crystal & space group & functional & remark & result \\
\hline
amorphous Sb39Ge38Se23 oxide & - & ML-r2SCAN+rVV10 & a learned potential made the glass & mean bond length 1.873 Å \\
IrLa2Ag & P4/mmm & ML-r2SCAN & - & states at Fermi level with spin-orbit coupling 0.77 per eV per atom \\